Properties predicted by machine learning:

crystal	space group	theory	result
hexagonal GaO₉V₃	P6₃/m, hexagonal	ML-HSE06, on the structure from r2SCANh	ε∞ (HSE06) 3.42
cubic Mg₃O₄V	I4₁32, cubic	ML-r2SCAN+U	B0 168 GPa